Properties predicted by machine learning for materials that may not exist

compound  symmetry  functional  result
CsGdNiO3  Cmcm  ML-r²SCAN+U+rVV10  average effective mass of holes 5 m_e
triclinic S10H7BF2Gd2O2  P-1, no. 2  ML-r²SCAN+rVV10  hole effective mass 5 m_e
triclinic WMnCeNaO6  P1, no. 1  ML-r²SCAN+U  hole effective mass 17 m_e
Cs2HgPdCl6  I4/mmm  ML-r²SCAN+rVV10  hole effective mass 0.8 m_e
BaFe2Sb2Te2Se9  P21/m  ML-r²SCAN+rVV10  hole effective mass 1.9 m_e
trigonal Bi2Pb3Te6  P3_112, no. 151  ML-r²SCAN+rVV10  hole effective mass 0.29 m_e
monoclinic GaNa3S3  P2_1/c, no. 14  ML-r²SCAN  hole effective mass 3.1 m_e
monoclinic Be4Si2PN7  C2, no. 5  ML-r²SCAN  hole effective mass 1.2 m_e
triclinic V2CdO2F8  P-1, no. 2  ML-r²SCAN+rVV10  hole effective mass 9 m_e
BeCu3Bi2As3O12  I-4  ML-r²SCAN  hole effective mass 13 m_e
NaTlNiCl6  P-1  ML-r²SCAN+U+rVV10  hole effective mass 5 m_e
C7H6O4  P21/c  ML-r²SCAN+rVV10  hole effective mass 7 m_e
monoclinic Cu2(CH4N2S)(CN)2  P2_1, no. 4  ML-r²SCAN  hole effective mass 3 m_e
monoclinic TiY6Ca4P2O20  C2/c, no. 15  ML-r²SCAN  hole effective mass 8 m_e
triclinic SnCu2PS4F  P-1, no. 2  ML-r²SCAN+rVV10  hole effective mass 1.3 m_e
monoclinic In2CdI2Cl2  C2/m, no. 12  ML-r²SCAN+rVV10  hole effective mass 1.1 m_e